Surrogate-model predictions

formula & theory & remark & ideal work of separation [J/m^2] \\
\hline
R-3 BaSnF6(10-10) on I41/a CaMoO4(001) & ML-predicted r2SCAN+rVV10 & - & 0.57 \\
Gd2BiO2(001)/FeGa3(001) & ML-predicted r2SCAN+rVV10 & this method failed a lab check: work of separation & 1.99 \\
P4/mmm SrNb4O6(001) on Pm-3m RuAl(100) & ML-predicted r2SCAN+rVV10 & - & 3.51 \\
NdSb(100)/NbTe4(110) & ML-predicted r2SCAN+rVV10 & - & 0.69 \\
Ir(111)/Ni3Si(111) & ML-predicted r2SCAN+rVV10 & - & 4.75 \\
Sn(110)/TiSb2(101) & ML-predicted r2SCAN+rVV10 & - & 1.28 \\
TiRu(100)/hexagonal NbN(10-11) & ML-predicted r2SCAN+rVV10 & - & 4.22 \\
Ce(111)–C49-structured TiSi2(111) interface & ML-predicted r2SCAN+rVV10 & this method has passed no lab check, and failed one on pairs that react & 2.9 \\
YZn(110)/Sn(110) & ML-predicted r2SCAN+rVV10 & - & 2.04 \\
FePd(001)/ScAl3(100) & ML-predicted r2SCAN+rVV10 & - & 3.76 \\
TiB(001)/Ta3Al2C(100) & ML-predicted r2SCAN+rVV10 & - & 4.61 \\
MgAu(111)/Pt2Si(112) & ML-predicted r2SCAN+rVV10 & - & 2.55 \\